Estimates, from a fitted model

For each compound: ML-estimated band gap [electron volts]; ML-estimated bulk modulus [GPa]; ML-estimated tensile modulus [GPa]
praseodymium vanadium sulfide PrVS4 (I41/amd, no. 141) 1.5, 55, 53
molybdenum tungsten oxide MoW2O8 1.8, 120, 141
strontium yttrium selenide SrY2Se4 2.4, 57, 70
rubidium magnesium iodide RbMgI3 4.6, 15, 18.2
Sm3B0.9Al0.1S3O3 2.6, 100, 113
Ge1 La2 Mg7 O22 V4 3.3, 110, 149
Ag1 Cs2 P1 S4 2.8, 17, 18.6
Ba0.33Sr1.67ZnWO6 3.6, 140, 147
RuAsS0.8Se0.2 1.0, 140, 246
Tl2Se2.9S0.1 (Ia-3, no. 206) 1.2, 23, 21.9
potassium silver bismuth sulfide KAg2BiS3 1.5, 30, 33.6
calcium aluminum bismuth sulfide Ca2AlBiS5 2.2, 52, 64
AuC2Cl3H6Se 2.8, 10, 12.3
rubidium europium tin sulfide Rb2EuSnS4 2.2, 24, 32.7
Na1.2K0.8AgSbS4 2.2, 23, 25.6
PdSeO 1.1, 56, 59
ScAsO4 5.6, 170, 196
indium gallium mercury selenide In1.14Ga0.86HgSe4 1.7, 36, 47.2
sodium silicide Na2Si 0.8, 24, 31.3
Bi1 Ge2 Rb5 S10 Sr2 2.4, 26, 34.2
Yb3AuO6 2.8, 150, 165
Pnma CsPb0.6Sn0.4I3 1.4, 14, 18.3
K2 S6 Si2 Sn1 2.7, 20, 28.5
praseodymium bromide Pr2Br5 1.4, 26, 31.9
Cl1 H2 O2 Pr1 5.9, 60, 76
NaGaGe3Se7.76Te0.24 2.3, 26, 34.4
copper silver phosphide Cu1.5Ag0.5P7 1.3, 64, 105
Dy1 H4 K1 O7 S2 6.4, 33, 41.9
Te0.9S0.1O2 3.6, 49, 53
zinc iron gallium oxide Zn0.22Fe0.78Ga2O4 2.8, 190, 189
Li2ZnGe0.97Si0.03Se4 2.1, 41, 44.0
Cl12 Na1 Nb3 Te2 1.7, 19, 22.2